Approximate values: calculated results with some random noise added.

Using approximate r2SCAN+rVV10 with HSE06 band edges, we find that the conduction-band offset (top layer minus the bottom layer) for monolayer SnS₂ stacked on monolayer SnSe (remark: unreliable, as it has next to no gap) is about -0.93 eV.
Using approximate r2SCAN+rVV10 with HSE06 band edges, we find that the conduction-band offset (top layer minus the bottom layer) for monolayer In2Se3-tet stacked on monolayer GaSe is -0.6 eV.
In approximate r2SCAN+rVV10 with HSE06 band edges, the conduction-band offset (top layer minus the bottom layer) associated with ZrSe2 on MoSeTe (remark: unreliable, as it has next to no gap) is -1.34 eV.
What does approximate r2SCAN+rVV10 with HSE06 band edges give for the conduction-band offset (top layer minus the bottom layer) of monolayer MoTeSe stacked on monolayer HfSe₂? 0.69 eV.
Checked the approximate r2SCAN+rVV10 with HSE06 band edges conduction-band offset (top layer minus the bottom layer) for SnSe2 on Mo0.25W0.75Te2 (remark: unreliable, as it has next to no gap) and got about -0.58 eV.
In the approximate r2SCAN+rVV10 with HSE06 band edges description of monolayer GaSe stacked on monolayer PdSe₂, the conduction-band offset (top layer minus the bottom layer) is about 0.2 eV.
The conduction-band offset (top layer minus the bottom layer) for ZrSe2 on Mo0.75W0.25S2, according to approximate r2SCAN+rVV10 with HSE06 band edges, is -1.4 eV.
Density functional theory with approximate r2SCAN+rVV10 with HSE06 band edges puts the conduction-band offset (top layer minus the bottom layer) for WSeS on MoSe2 at about -0.14 eV.
For CdI2 on GaSe, approximate r2SCAN+rVV10 with HSE06 band edges gives the conduction-band offset (top layer minus the bottom layer) as -0.24 eV.
With exchange and correlation described by approximate r2SCAN+rVV10 with HSE06 band edges, the conduction-band offset (top layer minus the bottom layer) for MoSTe on MoSeS is about 0.87 eV.
